# Properties predicted by machine learning for known or invented materials (not simulated directly)

Mg6NiO8 (space group Fm-3m), Li on Mg's site by an ML model of the study of a defect (r2SCAN, against HSE06's band edges, with one trapped carrier's self-interaction removed) (remark: further charges may be stable) => defect formation energy for a midgap Fermi level, minimized over the allowed atomic chemical potentials 1.22 eV
Ba₂SiO₄ (space group P2₁/c, #14), oxygen vacancy (VO), in the growth that favours it most by ML-r2SCAN with HSE06 band edges (remark: further charges may be stable) => ΔHf (EF = E_VBM + Eg/2) 0.30 eV
MoSeS (space group P6̄m2, #187), fluorine substituting for selenium (FSe), in the growth that favours it most by ML-r2SCAN+rVV10 with HSE06 band edges (remark: further charges may be stable) => ΔHf (EF = E_VBM + Eg/2) 0.91 eV
HfCs₂Se₃ (space group P2₁/m, #11), cesium vacancy (VCs), in the growth that favours it most by ML-r2SCAN+rVV10 with HSE06 band edges (remark: further charges may be stable) => ΔHf (EF = E_VBM + Eg/2) 0.12 eV
CuGaO2 (space group R-3m), N on O's site, in the growth that favours it most by ML-r2SCAN with HSE06 band edges (remark: further charges may be stable) => ΔHf (EF = E_VBM + Eg/2) 3.08 eV
ordered Si₀.₅Sn₀.₅As₀.₇₅P₀.₂₅ (space group C2, #5), silicon vacancy (VSi), in the growth that favours it most by ML-r2SCAN+rVV10 with HSE06 band edges (remark: further charges may be stable) => ΔHf (EF = E_VBM + Eg/2) 1.39 eV
Al₂Te₅ (space group C2/m, #12), arsenic substituting for tellurium (AsTe), in the growth that favours it most by ML-r2SCAN+rVV10 with HSE06 band edges (remark: further charges may be stable) => ΔHf (EF = E_VBM + Eg/2) 0.44 eV
C15H18Cl2O (space group C2), N on O's site, in the growth that favours it most by ML-r2SCAN with HSE06 band edges (remark: further charges may be stable) => ΔHf (EF = E_VBM + Eg/2) 1.91 eV
GeO (space group Pca2₁, #29), tin substituting for germanium (SnGe), in the growth that favours it most by ML-r2SCAN+rVV10 with HSE06 band edges (remark: further charges may be stable) => ΔHf (EF = E_VBM + Eg/2) 0.55 eV
ordered Hg₀.₂₅Zn₀.₇₅O (space group Pmn2₁, #31), holmium substituting for zinc (HoZn) by an ML model of the study of a defect (r2SCAN, against HSE06's band edges) (remark: further charges may be stable) => defect formation energy for a midgap Fermi level, minimized over the allowed atomic chemical potentials 0.09 eV
ZnBaO₂ (space group P3₁21, #152), nitrogen substituting for oxygen (NO), in the growth that favours it most by ML-r2SCAN with HSE06 band edges (remark: further charges may be stable) => ΔHf (EF = E_VBM + Eg/2) 2.46 eV
AgPbBr₆ (space group C2/c, #15), strontium substituting for lead (SrPb) by an ML model of the study of a defect (r2SCAN+rVV10, against HSE06's band edges) (remark: further charges may be stable) => defect formation energy for a midgap Fermi level, minimized over the allowed atomic chemical potentials 0.51 eV
RbBiSe₂O₈ (space group P3̄, #147), rubidium-on-bismuth antisite defect (RbBi), in the growth that favours it most by ML-r2SCAN with HSE06 band edges (remark: further charges may be stable) => ΔHf (EF = E_VBM + Eg/2) 1.60 eV
GaZnSe₂ (space group R3, #146), native gallium interstitial (Gaᵢ), in the growth that favours it most by ML-r2SCAN with HSE06 band edges (remark: further charges may be stable) => ΔHf (EF = E_VBM + Eg/2) 1.72 eV
SrSnO3 (space group C2/c), Sn vacancy, in the growth that favours it most by ML-r2SCAN with HSE06 band edges (remark: further charges may be stable) => ΔHf (EF = E_VBM + Eg/2) 5.33 eV
ordered PbZr₀.₅Ti₀.₅O₃ (space group P4mm, #99), thallium substituting for lead (TlPb), in the growth that favours it most by ML-r2SCAN with HSE06 band edges (remark: further charges may be stable) => ΔHf (EF = E_VBM + Eg/2) -0.05 eV
P-phase MoCu₂S₄, gold substituting for copper (AuCu), in the growth that favours it most by ML-r2SCAN+rVV10 with HSE06 band edges (remark: further charges may be stable) => ΔHf (EF = E_VBM + Eg/2) 0.63 eV
Sn₈Zn₁₅GeSi₈P₃₂ (space group P4̄, #81), phosphorus vacancy (VP), in the growth that favours it most by ML-r2SCAN with HSE06 band edges (remark: further charges may be stable) => ΔHf (EF = E_VBM + Eg/2) 1.55 eV
SrCeGd11Cu3O24 (space group P1), La on Ce's site, in the growth that favours it most by ML-r2SCAN with HSE06 band edges (remark: further charges may be stable) => ΔHf (EF = E_VBM + Eg/2) 0.87 eV
YBiSe3 (space group P21/m), Bi vacancy, in the growth that favours it most by ML-r2SCAN+rVV10 with HSE06 band edges (remark: further charges may be stable) => ΔHf (EF = E_VBM + Eg/2) 1.27 eV
GaLi₃As₂ (space group Ibam, #72), promethium substituting for gallium (PmGa), in the growth that favours it most by ML-r2SCAN with HSE06 band edges (remark: further charges may be stable) => ΔHf (EF = E_VBM + Eg/2) 1.76 eV
HfP₂Te₆ (space group Fdd2, #43), phosphorus vacancy (VP), in the growth that favours it most by ML-r2SCAN+rVV10 with HSE06 band edges (remark: further charges may be stable) => ΔHf (EF = E_VBM + Eg/2) 1.35 eV
ordered AgGaSe₀.₅S₁.₅ (space group C2, #5), tin substituting for selenium (SnSe) by an ML model of the study of a defect (r2SCAN, against HSE06's band edges) (remark: further charges may be stable) => defect formation energy for a midgap Fermi level, minimized over the allowed atomic chemical potentials 2.06 eV
Sn₃In₂Sr₂B₄S₁₆ (space group P1̄, #2), strontium-on-tin antisite defect (SrSn), in the growth that favours it most by ML-r2SCAN with HSE06 band edges (remark: further charges may be stable) => ΔHf (EF = E_VBM + Eg/2) 0.36 eV
CuGdS₂ (space group P1̄, #2), native copper interstitial (Cuᵢ), in the growth that favours it most by ML-r2SCAN with HSE06 band edges (remark: further charges may be stable) => ΔHf (EF = E_VBM + Eg/2) 0.67 eV
AlTaO4 (space group Pbcn), Ti on Al's site by an ML model of the study of a defect (r2SCAN, against HSE06's band edges, with one trapped carrier's self-interaction removed) (remark: further charges may be stable) => defect formation energy for a midgap Fermi level, minimized over the allowed atomic chemical potentials -0.87 eV
Mg₅B₃O₉F (space group Pnma, #62), silicon substituting for boron (SiB), in the growth that favours it most by ML-r2SCAN with HSE06 band edges (remark: further charges may be stable) => ΔHf (EF = E_VBM + Eg/2) 1.31 eV
Rh2O3(II)-type Ga₂O₃, bromine substituting for oxygen (BrO), in the growth that favours it most by ML-r2SCAN with HSE06 band edges (remark: further charges may be stable) => ΔHf (EF = E_VBM + Eg/2) 2.76 eV
β-SnB₄O₇, nitrogen substituting for oxygen (NO), in the growth that favours it most by ML-r2SCAN with HSE06 band edges (remark: further charges may be stable) => ΔHf (EF = E_VBM + Eg/2) 0.63 eV
RhGeTe₃ (space group R3̄, #148), interstitial hydrogen atom (Hᵢ), in the growth that favours it most by ML-r2SCAN+rVV10 with HSE06 band edges (remark: further charges may be stable) => ΔHf (EF = E_VBM + Eg/2) 1.62 eV
CaSO₄ (space group I4₁/a, #88), sulfur-on-calcium antisite defect (SCa), in the growth that favours it most by ML-r2SCAN with HSE06 band edges (remark: further charges may be stable) => ΔHf (EF = E_VBM + Eg/2) 2.93 eV
SiC (space group P6₃mc, #186), interstitial hydrogen atom (Hᵢ) by an ML model of the study of a defect (r2SCAN, against HSE06's band edges) (remark: further charges may be stable) => defect formation energy for a midgap Fermi level, minimized over the allowed atomic chemical potentials 3.01 eV